{"compound": "amorphous In44Sn35W21 oxide", "method": "ML-r2SCAN", "remark": "a learned potential made the glass", "static dielectric constant": 15.4}
{"compound": "a-Si0.96Ba0.04O1.96", "method": "ML-r2SCAN", "remark": "a learned potential made the glass", "static dielectric constant": 4.31}
{"compound": "a-Y0.43Ca0.32Ta0.25O1.59", "method": "ML-r2SCAN", "remark": "a learned potential made the glass", "static dielectric constant": 17.4}
{"compound": "a-H-N-Si (30 at.% N and 22 at.% Si, balance H, density 2.291 g/cm³)", "method": "ML-r2SCAN", "remark": "a learned potential made the glass", "static dielectric constant": 5.89}
{"compound": "a-B-H-N (10 at.% H and 5 at.% N, balance B, density 1.426 g/cm³)", "method": "ML-r2SCAN", "remark": "a learned potential made the glass", "static dielectric constant": 7.8}
{"compound": "a-Hf0.52Ti0.37Lu0.11O1.945", "method": "ML-r2SCAN", "remark": "a learned potential made the glass", "static dielectric constant": 21.5}
{"compound": "a-Ge0.78Pb0.09K0.07La0.06O1.775", "method": "ML-r2SCAN", "remark": "a learned potential made the glass", "static dielectric constant": 8.7}
{"compound": "amorphous Sc94Ge6 oxide", "method": "ML-r2SCAN", "remark": "a learned potential made the glass", "static dielectric constant": 19.4}
{"compound": "a-In0.65Ba0.35O1.325", "method": "ML-r2SCAN", "remark": "a learned potential made the glass", "static dielectric constant": 15.0}
{"compound": "non-crystalline In₂O₃-Y₂O₃-GeO₂ (molar ratio 71:15.9:13.1)", "method": "ML-r2SCAN", "remark": "a learned potential made the glass", "static dielectric constant": 16.1}
{"compound": "a-In0.62Sn0.22Ga0.16O1.61", "method": "ML-r2SCAN", "remark": "a learned potential made the glass", "static dielectric constant": 15.3}
{"compound": "a-Pb0.94Si0.06O1.06", "method": "ML-r2SCAN", "remark": "a learned potential made the glass", "static dielectric constant": 18.9}